## Co6Si12AgGe3Ir2 [P3]
ML-r2SCAN results
V/N: 13.7 Å^3/atom

## CuNiP2O7 [P2_1/c]
ML-r2SCAN+U results
maximum local spin magnetic moment μ_spin within a sphere: 1.69 μ_B

## TmHf2W7N10 [Cmmm]
ML-r2SCAN results
mass per unit volume: 14.5 g/cm^3

## Na2SnTeO6 [Pnn2]
ML-HSE06 results
predicted Eg^dir (with SOC): 3.67 eV

## Sr2CoHfO6 [Fm-3m]
ML-r2SCAN+U results
splitting between the top valence band and the next same-spin band: 0.000 eV

## Zr6FeN [P-1]
ML-r2SCAN results
colour parameter L*: 78.6

## Y2O2Se (yttrium oxyselenide) [I4/mmm]
ML-r2SCAN+rVV10 results
energy of cohesion: 6.82 eV per atom

## Ag(111) on PbWO4(001) (scheelite structure)
ML-r2SCAN+rVV10 results
remark: this method failed a lab check
adhesion energy Wad (capped at twice the metal's surface energy): 0.53 J m-2